Sr3La4O9 [Cc] by ML-r2SCAN → hole effective mass m$_{h}$* 4.6 m0
Cd$_{2}$CaCs$_{2}$O$_{4}$ [C2/m] by ML-r2SCAN → hole effective mass m$_{h}$* 3.5 m0